The (150) surface of CuZn4O5 (Pnnm) was studied in ML-r2SCAN+U, where its ionization potential equals 5.39 eV.
orthorhombic FeLaBaO₄(130) surface (Ibam) was studied in ML-r2SCAN+U, where its ionization potential equals 4.24 eV.